Estimates for ideal, clean interfaces

Within ML-r2SCAN+rVV10, an Imma BaAg₂(011)/P6₃/mmc VP(101̄0) stack is found to have a separation work of 1.27 J/m².
Within ML-r2SCAN+rVV10, Fd-3m MgRh2O4(110) on F-43m CdSe(110) is found to have a separation work of 1.74 J/m².
Within ML-r2SCAN+rVV10, F-43m BeTe(111)A on P63/mmc TlInS2(0001) is found to have a separation work of 0.3 J/m².
I4/mmm Ba3In2O6(001) on Pnma ThS2(100) was studied in ML-r2SCAN+rVV10, where its separation work equals 0.39 J/m².
a P6₃cm YInO₃(101̄0)/F4̄3m HfPdSn(100) stack was studied in ML-r2SCAN+rVV10, where its separation work equals 2.31 J/m².
Within ML-r2SCAN+rVV10, a P6₃/mmc Co(101̄0)/Fd3̄m Si(111) stack (remark: this method failed a lab check: work of separation) is found to have a separation work of 3.64 J/m².
Within ML-r2SCAN+rVV10, a Cmcm ScSi(010)/Fd3̄m Si(100) stack (remark: this method failed a lab check: work of separation) is found to have a separation work of 2.92 J/m².
a P6₃/mmc Mo₂GaC(0001)/Cmcm ZrSi(111) stack was studied in ML-r2SCAN+rVV10, where its separation work equals 4.42 J/m².